## trigonal CaZn₂As₂(0001)/monoclinic In₂Ge₂O₇(111) heterointerface, lattice match 2
ML-r2SCAN+rVV10 with HSE06 band edges results
valence offset (film less substrate): 3.52 eV

## cubic SrF₂(110)/cubic MnS(100) heterointerface
ML-r2SCAN+rVV10 with HSE06 band edges results
valence offset (film less substrate): -5.52 eV